Surrogate-model predictions (not first-principles results):

| Compound | Symmetry | System | Theory | Remark | Result |
|---|---|---|---|---|---|
| Au(001)/B-type pentoxide-type Nb2O5(110) | - | - | ML-r2SCAN+rVV10 | this method failed a lab check | ideal work of separation 0.72 J m⁻² |
| C0.59B0.19H0.14O0.08 glass (ρ = 2.649 g/cm³) | - | - | ML-r²SCAN | a learned potential made the glass | DC dielectric constant 11.0 |
| C20H22Al2N2O14 | P-1 | - | ML-r2SCAN+rVV10 | - | effective mass of a hole (m*h) 12.1 m_0 |
| HfH12C11O9 | P-1 | C_H | ML-DD-RSH-CAM | further charges may be stable | donor level (1+/0) above Ev 3.41 eV |
| Nb7Ti(101) slab | P4/mmm | - | ML-r²SCAN | - | γ_surf 2.35 J m⁻² |
| AlB4Ti3 | P-6m2 | - | ML-r²SCAN | - | free-carrier plasma frequency 3.61 eV |
| Na2NiO4Zn | P4122 | - | ML-r²SCAN | - | shear modulus μ 69 GPa |
| BaCa2Sb2 | P-3m1 | - | ML-r2SCAN and r2SCAN+rVV10 | - | static εr 12.5 |
| Y(0001)/Ti-terminated Mn5Si3-type Ti5Si3(10−11) | - | - | ML-r2SCAN+rVV10 | this method failed a lab check | ideal work of separation 2.89 J m⁻² |
| Cu2O3 | Fdd2 | - | ML-r²SCAN | - | static εr 16.4 |
| Pnma YCuS2(100) on I-42d CuInSe2(110) | - | - | ML-r2SCAN+rVV10 | this method failed a lab check | ideal work of separation 0.58 J m⁻² |
| CaAg8Zn2 | C2/m | - | ML-HSE06 | - | estimated band gap Eg 0.00 eV |